# Predictions of a model fitted to DFT

[ML-DFT-r2SCAN] Fe2 O5 (space group Imm2): predicted VBM–CBM gap = 0.27 eV
[ML-r2SCAN+rVV10] RbCa6In2Cu3Br18 (space group P-1): hole effective mass = 9.8 m_e
[ML-r2SCAN with HSE06 band edges] SrGa2As2 (space group P2/m), Sb on As's site, in the growth that favours it most (remark: further charges may be stable): formation energy (E_F = E_g/2) = 0.17 eV
[ML-DFT-r2SCAN] MnFeCo8Ir (space group C2/m): ΔE_f = -0.02 eV per atom